Estimates from a network trained on simulations for possibly hypothetical materials (not first-principles results)

tetragonal B<sub>2</sub>SO<sub>5</sub> (P-42<sub>1</sub>m, #113)
functional: ML-r2SCAN meta-GGA
polaron effective mass m<sub>p</sub>* (holes): 6.4 m0

Rb2BaSnSb2As2 (C2221)
functional: ML-r²SCAN+rVV10 and r²SCAN
polaron effective mass m<sub>p</sub>* (holes): 0.87 m0

monoclinic Mg<sub>2</sub>BeGe<sub>3</sub>As<sub>5</sub>N (C2, #5)
functional: ML-r2SCAN meta-GGA
polaron effective mass m<sub>p</sub>* (holes): 0.294 m0

orthorhombic InGaP<sub>2</sub>S<sub>8</sub> (P222, #16)
functional: ML-r²SCAN+rVV10 and r²SCAN
polaron effective mass m<sub>p</sub>* (holes): 2.08 m0

triclinic PdTe<sub>6</sub>Br<sub>2</sub> (P-1, #2)
functional: ML-r²SCAN+rVV10 and r²SCAN
polaron effective mass m<sub>p</sub>* (holes): 0.66 m0

Dy3BiO3 (C2/m)
functional: ML-r2SCAN meta-GGA
polaron effective mass m<sub>p</sub>* (holes): 0.48 m0

triclinic Mg<sub>3</sub>Cd<sub>2</sub>Ge<sub>6</sub>PtN<sub>12</sub> (P-1, #2)
functional: ML-r2SCAN meta-GGA
polaron effective mass m<sub>p</sub>* (holes): 3.68 m0

monoclinic Cs<sub>3</sub>Rb<sub>2</sub>HoS<sub>10</sub> (Pc, #7)
functional: ML-r²SCAN+rVV10 and r²SCAN
polaron effective mass m<sub>p</sub>* (holes): 6.3 m0